Machine-learning estimates, not calculations

ML-predicted HSE06 gives a single F atom replacing O paired with an extra Li atom between lattice sites at nearest-neighbour distance in bromellite (BeO) a binding energy (positive if they attract) (between neutral defects) of 3.34 eV.
estimated HSE06 predicts that the 1NN complex of the W_Hf substitutional defect with the Hf vacancy in HfSiO4 (space group I41/amd) has a binding energy (attraction positive) for W_Hf(+2) + v_Hf(-4) → W_Hf–v_Hf(-2) of 2.83 eV.
ML-predicted HSE06 predicts that a Li atom at an interstitial site beside Sb at a Ge site in germanium (remark: shallow levels aren't counted) has a ε(+2/0) referenced to the valence band edge of 0.64 eV.
ML-HSE06 predicts that a nearest-neighbor pair of a Sr atom occupying a Mo site and F in place of one S atom in bulk 2H-MoS2 (remark: shallow levels aren't counted) has a transition level above valence band (0/-1) of 0.38 eV.